{"formula": "Ca2Mg7Cu4", "sg": "R-3", "case": "(10-10) surface", "xc": "ML-r2SCAN", "E_surf [J m⁻²]": 0.86}
{"formula": "SnAs2O7", "sg": "P21", "xc": "ML-HSE06", "estimated E_gap [eV]": 4.67}